# Predictions of a model fitted to DFT for possibly hypothetical materials (not first-principles results)

silicon magnesium oxynitride glass (Si₀.₈₈Mg₀.₁₂O₀.₈₈₂N₀.₆₆₅) by ML-r2SCAN+rVV10 (remark: a learned potential made the glass) => mass per unit volume 2.7 g/cc
amorphous Ni56Ge18Zr26 by ML-r2SCAN (remark: a learned potential made the glass) => mass per unit volume 8.0 g/cc
amorphous Mg36Zr26Nb22Si16 oxide by ML-r2SCAN+rVV10 (remark: a learned potential made the glass) => mass per unit volume 4.2 g/cc
non-crystalline W₀.₇₈Si₀.₁₂Ni₀.₁ by ML-r2SCAN (remark: a learned potential made the glass) => mass per unit volume 16.5 g/cc
Zr₀.₆Nb₀.₂₁Ge₀.₁₉Ox glass by ML-r2SCAN+rVV10 (remark: a learned potential made the glass) => mass per unit volume 5.1 g/cc
Ta₀.₄₅Ti₀.₃₇Si₀.₁₈Ox glass by ML-r2SCAN+rVV10 (remark: a learned potential made the glass) => mass per unit volume 5.5 g/cc
amorphous In40Te17Se43 by ML-r2SCAN+rVV10 (remark: a learned potential made the glass) => mass per unit volume 5.6 g/cc
Ta₀.₄₆Hf₀.₃₁Nb₀.₁₆La₀.₀₇Ox glass by ML-r2SCAN+rVV10 (remark: a learned potential made the glass) => mass per unit volume 7.5 g/cc
Al₀.₅₁Hf₀.₃₃Zr₀.₁₆Ox glass by ML-r2SCAN+rVV10 (remark: a learned potential made the glass) => mass per unit volume 6.0 g/cc
Hf₀.₄Al₀.₂₂Zr₀.₁₉Ta₀.₁₉Ox glass by ML-r2SCAN+rVV10 (remark: a learned potential made the glass) => mass per unit volume 7.3 g/cc
amorphous Te86Hf14 oxide by ML-r2SCAN+rVV10 (remark: a learned potential made the glass) => mass per unit volume 5.9 g/cc
B₀.₆₁Mo₀.₃₉ glass by ML-r2SCAN (remark: a learned potential made the glass) => mass per unit volume 7.5 g/cc
hafnium silicon boron oxynitride glass (Hf₀.₇Si₀.₂₂B₀.₀₈O₁.₃₇₇N₀.₃₈₈) by ML-r2SCAN+rVV10 (remark: a learned potential made the glass) => mass per unit volume 7.7 g/cc
hafnium zirconium oxynitride glass (Hf₀.₆₅Zr₀.₃₅O₁.₆₈₇N₀.₂₀₉) by ML-r2SCAN+rVV10 (remark: a learned potential made the glass) => mass per unit volume 8.2 g/cc
Ta₀.₄₉Ba₀.₂₇Nb₀.₂₄Ox glass by ML-r2SCAN+rVV10 (remark: a learned potential made the glass) => mass per unit volume 6.3 g/cc
Si₀.₄₅Al₀.₄₂P₀.₁₃Ox glass by ML-r2SCAN+rVV10 (remark: a learned potential made the glass) => mass per unit volume 2.5 g/cc
Te₀.₇S₀.₂₁Ge₀.₀₉ glass by ML-r2SCAN+rVV10 (remark: a learned potential made the glass) => mass per unit volume 5.0 g/cc
Ba₀.₆₇La₀.₃₃Ox glass by ML-r2SCAN+rVV10 (remark: a learned potential made the glass) => mass per unit volume 5.6 g/cc
amorphous Zr20In17Te63 by ML-r2SCAN+rVV10 (remark: a learned potential made the glass) => mass per unit volume 5.7 g/cc
Bi₀.₄Se₀.₂₅S₀.₂₃Sb₀.₁₂ glass by ML-r2SCAN+rVV10 (remark: a learned potential made the glass) => mass per unit volume 6.2 g/cc
Zr₀.₅₂Ta₀.₃₈Ti₀.₁Ox glass by ML-r2SCAN+rVV10 (remark: a learned potential made the glass) => mass per unit volume 6.4 g/cc
Zn₀.₈₅Hf₀.₁₅Ox glass by ML-r2SCAN+rVV10 (remark: a learned potential made the glass) => mass per unit volume 6.4 g/cc
amorphous S35W23Al21In21 oxide by ML-r2SCAN+rVV10 (remark: a learned potential made the glass) => mass per unit volume 4.3 g/cc
amorphous Sn57Zn21In15Si7 oxide by ML-r2SCAN+rVV10 (remark: a learned potential made the glass) => mass per unit volume 6.2 g/cc